Estimated by a model fitted to DFT

{"compound": "Na2HgO2 (001) (I4/mmm) on LiZnN (110) (F-43m)", "method": "ML-estimated r2SCAN+rVV10", "work of separation [J/m²]": 1.05}
{"compound": "Mo2N (101) (I41/amd) on ZrIr3 (100) (Pm-3m)", "method": "ML-estimated r2SCAN+rVV10", "work of separation [J/m²]": 5.73}
{"compound": "WB2 (10-12) (P63/mmc) on CsF (100) (Fm-3m)", "method": "ML-estimated r2SCAN+rVV10", "remark": "this method failed a lab check: work of separation", "work of separation [J/m²]": 0.71}
{"compound": "AgMg(110) on C(110) (diamond structure)", "method": "ML-estimated r2SCAN+rVV10", "remark": "this method failed its lab check", "work of separation [J/m²]": 2.28}
{"compound": "BaHI (001) (P4/nmm) on KBr (100) (Fm-3m)", "method": "ML-estimated r2SCAN+rVV10", "work of separation [J/m²]": 0.24}
{"compound": "Im-3m Nb(110) on P63/mmc Mg(10-10)", "method": "ML-estimated r2SCAN+rVV10", "work of separation [J/m²]": 2.54}
{"compound": "TaIr3 (100) (Pm-3m) on Sc2Se3 (001) (Fddd)", "method": "ML-estimated r2SCAN+rVV10", "remark": "this method failed a lab check: work of separation", "work of separation [J/m²]": 2}
{"compound": "Mg (10-10) (P63/mmc) on Ru (10-11) (P63/mmc)", "method": "ML-estimated r2SCAN+rVV10", "work of separation [J/m²]": 3.17}
{"compound": "Tc (10-10) (P63/mmc) on Ir (110) (Fm-3m)", "method": "ML-estimated r2SCAN+rVV10", "work of separation [J/m²]": 5.33}
{"compound": "NbSb2 (001) (C2/m) on Ti3Ge (101) (I-4)", "method": "ML-estimated r2SCAN+rVV10", "work of separation [J/m²]": 3.35}
{"compound": "HfS3 (001) (P21/m) on NaBr (110) (Fm-3m)", "method": "ML-estimated r2SCAN+rVV10", "work of separation [J/m²]": 0.2}
{"compound": "NiSi2 (110) (Fm-3m) on PaAs (100) (Fm-3m)", "method": "ML-estimated r2SCAN+rVV10", "work of separation [J/m²]": 1.85}
{"compound": "Fm-3m Rh(100) on Pm-3m TbZn(111)", "method": "ML-estimated r2SCAN+rVV10", "work of separation [J/m²]": 4.53}
{"compound": "TmIn3 (100) (Pm-3m) on AgInSe2 (101) (I-42d)", "method": "ML-estimated r2SCAN+rVV10", "remark": "this method failed a lab check: work of separation", "work of separation [J/m²]": 1.39}
{"compound": "Nb5N6 (10-10) (P63/mcm) on Fe4N (100) (Pm-3m)", "method": "ML-estimated r2SCAN+rVV10", "work of separation [J/m²]": 4.09}
{"compound": "Y4C5 (100) (Pbam) on ZrTe5 (010) (Cmcm)", "method": "ML-estimated r2SCAN+rVV10", "work of separation [J/m²]": 1.25}
{"compound": "P63/mcm Ti5Si3(0001) on P-6m2 WN(0001)", "method": "ML-estimated r2SCAN+rVV10", "work of separation [J/m²]": 5.9}
{"compound": "Mg3Sb2 (10-11) (P-3m1) on BaCl2 (001) (Pnma)", "method": "ML-estimated r2SCAN+rVV10", "work of separation [J/m²]": 0.64}
{"compound": "Sr2Ge (100) (Pnma) on MgSiN2 (010) (Pna21)", "method": "ML-estimated r2SCAN+rVV10", "work of separation [J/m²]": 1.12}
{"compound": "Ge4As2Te7 (0001) (R-3m) on KErS2 (0001) (R-3m)", "method": "ML-estimated r2SCAN+rVV10", "work of separation [J/m²]": 0.27}
{"compound": "Fm-3m Ir2P(110) on I4/mmm WSi2(110)", "method": "ML-estimated r2SCAN+rVV10", "work of separation [J/m²]": 4.33}
{"compound": "TaGe2 (10-11) (P6222) on FePt (001) (P4/mmm)", "method": "ML-estimated r2SCAN+rVV10", "work of separation [J/m²]": 4.11}
{"compound": "PdGe (111) (Pnma) on MgAg (100) (Pm-3m)", "method": "ML-estimated r2SCAN+rVV10", "work of separation [J/m²]": 2.28}
{"compound": "VB2 (10-12) (P6/mmm) on ZnGa2Te4 (001) (I-4)", "method": "ML-estimated r2SCAN+rVV10", "remark": "this method failed a lab check: work of separation", "work of separation [J/m²]": 2.2}
{"compound": "Ge (110) (Fd-3m) on LaCuOSe (100) (P4/nmm)", "method": "ML-estimated r2SCAN+rVV10", "work of separation [J/m²]": 0.98}
{"compound": "IrO2 (110) (P42/mnm) on Bi2O2Se (101) (I4/mmm)", "method": "ML-estimated r2SCAN+rVV10", "remark": "this method failed a lab check: work of separation", "work of separation [J/m²]": 1.35}
{"compound": "P213 CoSi(100) on P63mc CdS(11-20)", "method": "ML-estimated r2SCAN+rVV10", "remark": "this method failed a lab check: work of separation", "work of separation [J/m²]": 1.03}
{"compound": "Na2Se (110) (Fm-3m) on Lu2Si2O7 (010) (C2/m)", "method": "ML-estimated r2SCAN+rVV10", "work of separation [J/m²]": 1.19}
{"compound": "Pm-3n Mo3Si(100) on Fm-3m Pd(111)", "method": "ML-estimated r2SCAN+rVV10", "work of separation [J/m²]": 4.59}
{"compound": "Ru (0001) (P63/mmc) on GaPO4 (10-10) (P3121)", "method": "ML-estimated r2SCAN+rVV10", "remark": "this method failed a lab check: work of separation", "work of separation [J/m²]": 1.23}
{"compound": "ThN (111) (Fm-3m) on FeAl3Si2 (100) (Pbcn)", "method": "ML-estimated r2SCAN+rVV10", "work of separation [J/m²]": 2.8}
{"compound": "Pm-3m ScAl3(111) on R-3m B13C2(01-12)", "method": "ML-estimated r2SCAN+rVV10", "work of separation [J/m²]": 3.58}